A fitted model's guesses for known or invented materials (not simulated directly):

[ML-r²SCAN] melt-quenched amorphous Si0.52N0.41O0.07 (ρ = 2.184 g/cm³) (remark: a learned potential made the glass): static dielectric constant = 8.5